Neural-network predictions:

Compound  Symmetry  Case  Functional  Remark  Result
Al2ScRb3O6  P-3m1, #164  -  ML-r2SCAN+rVV10  -  Tr(κ_L)/3 of the isotopically pure material at 300 K (BTE, r2SCAN functional) 6 W/(m K)
SrCaSi(100) (Pnma) covered by Ta2B(001) (I4/mcm)  -  -  ML-r2SCAN+rVV10 with HSE06 band edges  this method failed a lab check  n-SBH 0.1 eV
GaMg2AgSe4  I-42m, #121  silver on the magnesium site  ML-r2SCAN with HSE06 band edges  further charges may be stable  (0/1−) CTL above the VBM 0.9 eV
BaSiF6(10-10) (R-3m) with a TiSi2(010) (Cmcm) overlayer  -  -  ML-r2SCAN+rVV10  this method failed a lab check  interfacial work of separation 0.5 J m⁻²